{"compound": "Ge7S15", "space_group": "I-43d", "system": "point defect F_{S}", "method": "ML-r²SCAN+rVV10 with HSE06 band edges", "remark": "further charges may be stable", "transition level above valence band (0/-1) [eV]": 1.83}
{"compound": "CuPtAsS2", "space_group": "Cmc21", "method": "ML-r2SCAN", "estimated band gap [eV]": 0.00}
{"compound": "TiN(001)/YF3(001) (β-YF3 structure) interface", "method": "ML-r²SCAN+rVV10", "remark": "this method failed a lab check", "work of separation [J/m²]": 0.95}
{"compound": "ordered CdSe0.75S0.25", "space_group": "Pmn2_1", "system": "point defect In_{Cd}", "method": "ML-r²SCAN+rVV10 with HSE06 band edges", "remark": "further charges may be stable", "transition level above valence band (+1/0) [eV]": 1.71}
{"compound": "Sc12MnZn12Co3Si8", "space_group": "P3m1", "system": "neutral Co vacancy, Co-rich", "method": "ML-r2SCAN", "formation energy [eV]": 0.91}
{"compound": "β-Al0.75In0.5Ga0.75O3/β-Al0.25In0.25Ga1.5O3 heterostructure, pseudomorphic on β-Al0.25In0.5Ga1.25O3(010)", "method": "an ML model of a dielectric-dependent hybrid+SOC", "remark": "this method failed a lab check", "hole barrier from the first layer into the second [eV]": -0.03}
{"compound": "glassy 39Ga2O3-41.2BaO-8.1Ta2O5-11.8ZrO2 (mol%)", "method": "ML-r²SCAN+rVV10", "remark": "a learned potential made the glass", "Young's modulus [GPa]": 70}
{"compound": "glassy Si0.82La0.12Sc0.06O1.663N0.164", "method": "an ML model of a learned potential", "density [g/cm³]": 2.89}